Rough figures, taken from calculations and perturbed at random

Within approximate HSE06, Ta on the Hf site in m-HfO2 is found to have a 0/-1 transition level relative to the CBM (downward) of 0.96 eV.
Within approximate HSE06, substitutional Si on the Al site directly beside N on the O sublattice in theta-Al2O3 [C2/m] is found to have a thermodynamic charge transition level (+2/+1) from the valence band of 0 eV.
Within approximate HSE06, a single H interstitial as a nearest neighbour of the H interstitial in rhombohedral LaAlO3 [R-3c] is found to have a +2/0 thermodynamic level below the CBM of 2.46 eV.
H at an interstitial site and substitutional Ca on the Zr site on neighbouring sites in monoclinic ZrO2 was studied in approximate HSE06, where its ε(-1/-3) above the valence band maximum equals 4.33 eV.
Within approximate HSE06, a single N atom replacing C immediately neighbouring interstitial N in 4H-SiC [P63mc] is found to have a transition level above valence band (+2/+1) of 0.44 eV.
The 1NN complex of substitutional Fe on the Ga site with C substituting for O in β-Ga2O3 was studied in approximate HSE06, where its transition level above valence band (+1/0) equals 2.97 eV.
Vacancy-assisted Ga on Al sites (with V_Al) in the -3 charge state in wurtzite AlN was studied in approximate r2SCAN, where its diffusion barrier (within the (0 0 1) plane) equals 2.03 eV.
Within approximate HSE06, the nearest-neighbour configuration of the P_In substitutional defect and the N-on-P substitution in cubic InP [F-43m] is found to have a binding energy (positive if they attract) (N_P(0) + P_In(+2) → N_P–P_In(+2)) of -0.08 eV.
Pt on Si's site next to interstitial H in silicon was studied in approximate HSE06, where its defect-pair binding energy for Pt_Si(-1) + H_i(+1) → Pt_Si–H_i(0) equals 1.31 eV.
Within approximate HSE06, C on O's site next to Sr on Hf's site in Hf0.5Zr0.5O2 in hafnia's polar orthorhombic form, with Hf and Zr in alternate (001) planes is found to have a position of the -2/-3 level above the VBM of 4.49 eV.
Within approximate HSE06, Zr hopping via vacancies in BAs [F-43m] (zinc-blende, on B's site, paired with a vacancy of B, charge -2) is found to have a rate-limiting migration barrier (in all three dimensions) of 2.74 eV.
Si on Sc's site next to Si on Sc's site in cubic Sc2O3 [Ia-3] was studied in approximate HSE06 (remark: the host may rearrange around Si_Sc–Si_Sc(+4)), where its transition level below conduction band (+4/+3) equals 5.56 eV.
Within approximate HSE06, a nitrogen vacancy beside magnesium replacing a boron atom in hexagonal BN is found to have an equilibrium binding energy at mid-gap of 4.32 eV.
Within approximate HSE06, the Fe_Ga-Sc_Ga pair in wurtzite GaN [P63mc] is found to have a pair binding energy (Fe_Ga(0) + Sc_Ga(0) + h⁺ → Fe_Ga–Sc_Ga(+1)) of -0.16 eV.
Within approximate HSE06, the nearest-neighbour pair of the Ga-on-Mg substitution and the Na_Mg substitutional defect in rock-salt MgO is found to have a neutral binding energy of 6.1 eV.
Within approximate HSE06, Ti substituting for Hf and H at an interstitial site side by side in zircon-type HfSiO4 is found to have a ε(-2/-3) measured down from the conduction band edge of 0.59 eV.
B on Ge's site next to interstitial F in diamond-cubic Ge [Fd-3m] was studied in approximate HSE06, where its binding energy for all-neutral constituents equals 1.6 eV.
The Fe_Ga–V_Ga complex, q = -3 in zinc-blende GaAs (unpaired electrons: 5) was studied in approximate r2SCAN, where its activation energy for migration (in all three dimensions) equals 1.73 eV.
Within approximate HSE06, F at an interstitial site and a vacant Si site on neighbouring sites in SiGe, ordered as zinc blende (the real alloy is random) (remark: v_Si–F_i(+1) can rearrange into a lower defect; v_Si–F_i(0) can rearrange into a lower defect) is found to have a ε(+1/0) above the valence band maximum of 0.38 eV.
Within approximate HSE06, the N_C-V_C pair in diamond is found to have a fixed-charge binding energy for N_C(+1) + v_C(0) → N_C–v_C(+1) of 2.2 eV.
One Ca atom in place of a host Y atom paired with the F-on-O substitution at nearest-neighbour distance in bixbyite Y2O3 was studied in approximate HSE06, where its E(+1/0) − E_VBM equals -0.26 eV.
Substitutional Al on the Si site paired with N occupying one O site at nearest-neighbour distance in zircon, ZrSiO4 was studied in approximate HSE06 (remark: Al_Si–N_O(+6) has rearranged away from the named sites; Al_Si–N_O(+6) may not be converged; Al_Si–N_O(+4) has rearranged away from the named sites), where its +6/+4 level below the conduction band minimum equals 5.75 eV.
A single Al atom replacing La immediately neighbouring the O interstitial in hexagonal La2O3 was studied in approximate HSE06, where its binding energy with pair and constituents neutral equals 0.4 eV.
The B_Si-Ga_Si complex in α-quartz SiO2 was studied in approximate HSE06 (remark: the host may rearrange around B_Si–Ga_Si(0)), where its binding energy (positive if they attract) (Fermi level at the valence band's top) equals 0.96 eV.
Within approximate HSE06, Sn migration by the interstitial mechanism in GeO2 [P3121] (α-quartz, charge +4) (remark: r2SCAN's barrier changed by -0.35 eV from the smaller supercell to the larger, so it may not be converged in the cell's size) is found to have a migration energy (along [0 0 1]) of 1.26 eV.
Within approximate HSE06, boron substituting for beryllium in bromellite (BeO) is found to have a -1/-3 transition level relative to the CBM (downward) of 1.54 eV.